formula  symmetry  theory  C66 [GPa]
AgZnYSe₃  #8  ML-r2SCAN+rVV10  17.9
SrInF5  Pbcm  ML-r2SCAN  29.4
LiMoP₂O₇  #4  ML-r2SCAN+U  46.9
TbLiS2  P21/c  ML-r2SCAN  38.2
ordered Sc₈InSbSe₀.₅S₃.₅  #10  ML-r2SCAN  56.7
ZrHf₂Sn  #139  ML-r2SCAN  90.2
YSiSe₃  #14  ML-r2SCAN  24.4
AlIn₃Ga₂Ni₁₈  #25  ML-r2SCAN  101.8
MnInGaTe₃S  #1  ML-r2SCAN+rVV10  19.7
ordered NiCuSn₀.₅Si₀.₅  #99  ML-r2SCAN  65.3
YScAc2N4  Imma  ML-r2SCAN  77.5
Ba₂CoN₂  #2  ML-r2SCAN  21.4
La₃Mg₂Sn₄  #12  ML-r2SCAN  45.3
CoAlV₄O₁₂  #1  ML-r2SCAN+U  39.0
AgAlTeCl₂  #123  ML-r2SCAN  16.1
K2CdGe  Cmcm  ML-r2SCAN  7.8
Sr₂FeSbS₅  #62  ML-r2SCAN+rVV10  22.9
Gd2WC2  P42/mnm  ML-r2SCAN  91.5
Rb₂PtS₂  #71  ML-r2SCAN+rVV10  26.1
SrBiInO₄  #63  ML-r2SCAN  9.4
AgAu₆Al  #38  ML-r2SCAN  19.7
AgDySe₂  #62  ML-r2SCAN  27.2
CoGaFeO4  Imm2  ML-r2SCAN+U  45.8
Ca2MnPd3As4  P-4m2  ML-r2SCAN  21.7
Ca₄Y₆Tl₉Rh₂  #123  ML-r2SCAN  32.2
TiMn₄Pd₁₅  #123  ML-r2SCAN  92.4
Sc4Cu3  I4/mmm  ML-r2SCAN  47.4
TiGa₄Ag  #140  ML-r2SCAN  45.4
Bi₂VO₄  #107  ML-r2SCAN+U  61.3
DyCuGe₃  #65  ML-r2SCAN  59.7
Zr₂Ti₄ZnAgSn₄  #123  ML-r2SCAN  78.5
KHf₃Co₄Sb₄P₃  #121  ML-r2SCAN  68.4